Values estimated by a neural network for known or invented materials:

When DyCa7Be5 intermetallic [Imm2, no. 44] is calculated with ML-DFT-r2SCAN (remark: 4f levels left out), the predicted energy gap is 0.00 eV.
When BaYBS4 [P21/m, no. 11] is calculated with ML-DFT-r2SCAN, the predicted energy gap is 2.26 eV.
We ran ML-DFT-r2SCAN on Cs2Ba2ZnAu2 intermetallic [I4mm, no. 107] and found that its predicted energy gap is 0.00 eV.
We ran ML-DFT-r2SCAN on LaPtAuIn2 intermetallic [P4/nmm, no. 129] and found that its predicted energy gap is 0.00 eV.